## junction between In0.9375Al0.0625As0.75Sb0.25 and GaSb0.5As0.5, strained to AlSb (001)
ML-HSE06+SOC results
remark: this method failed a lab check
conduction band lineup (second layer measured from the first layer): 0.3 eV

## Si0.34375Ge0.65625/Si0.78125Ge0.1875Sn0.03125 on Si0.46875Ge0.53125(110)
ML-HSE06+SOC results
remark: this method failed a lab check
conduction band lineup (second layer measured from the first layer): -0.2 eV

## Si0.03125Ge0.96875/Si0.21875Ge0.78125 on GaAs(110)
ML-HSE06+SOC results
remark: this method failed a lab check
conduction band lineup (second layer measured from the first layer): 0.0 eV

## junction between Ga0.625Al0.375As and GaAs, strained to InAs (001)
ML-HSE06+SOC results
remark: this method failed a lab check
conduction band lineup (second layer measured from the first layer): -0.3 eV

## junction between In0.25Ga0.75As0.75Sb0.25 and In0.6875Ga0.3125As0.3125P0.6875, strained to InP (001)
ML-HSE06+SOC results
remark: this method failed a lab check
conduction band lineup (second layer measured from the first layer): 0.1 eV

## junction between Zn0.9375Cd0.0625S0.125Te0.875 and In0.875Al0.125As0.625P0.375, strained to InP (001)
ML-HSE06+SOC results
remark: this method failed a lab check
conduction band lineup (second layer measured from the first layer): -1.0 eV

## ZnS/GaAs on InP(001)
ML-HSE06+SOC results
remark: this method failed a lab check
conduction band lineup (second layer measured from the first layer): -0.3 eV

## junction between AlSb0.8125As0.1875 and In0.125Al0.875As0.6875Sb0.3125, strained to InP (001)
ML-HSE06+SOC results
remark: this method failed a lab check
conduction band lineup (second layer measured from the first layer): 0.0 eV

## junction between Al0.8125Ga0.1875As0.125P0.875 and GaAs, strained to GaAs (001)
ML-HSE06+SOC results
remark: this method failed a lab check
conduction band lineup (second layer measured from the first layer): 0.2 eV

## junction between Ga0.875In0.125As and Al0.0625Ga0.9375As0.4375Sb0.5625, strained to GaSb (001)
ML-HSE06+SOC results
remark: this method failed a lab check
conduction band lineup (second layer measured from the first layer): 0.4 eV

## junction between Al0.25Ga0.75As0.5P0.5 and Ga0.375Al0.625As, strained to GaAs (001)
ML-HSE06+SOC results
remark: this method failed a lab check
conduction band lineup (second layer measured from the first layer): 0.1 eV

## junction between Ga0.5In0.5P and AlP0.375As0.625, strained to GaAs (001)
ML-HSE06+SOC results
remark: this method failed a lab check
conduction band lineup (second layer measured from the first layer): -0.2 eV

## In0.8125Ga0.1875As0.4375Sb0.5625/InAs on ZnTe(001)
ML-HSE06+SOC results
remark: this method failed a lab check
conduction band lineup (second layer measured from the first layer): -0.3 eV

## junction between In0.125Al0.5Ga0.375N and Al0.9375In0.0625N, strained to GaN (0001)
ML-HSE06+SOC results
remark: this method failed a lab check
conduction band lineup (second layer measured from the first layer): 0.8 eV

## GaP/In0.375Ga0.625As on GaAs(001)
ML-HSE06+SOC results
remark: this method failed a lab check
conduction band lineup (second layer measured from the first layer): -0.4 eV

## junction between GaP0.5As0.5 and Si0.78125Ge0.15625Sn0.0625, strained to In0.25Ga0.75As (001)
ML-HSE06+SOC results
remark: this method failed a lab check
conduction band lineup (second layer measured from the first layer): -0.6 eV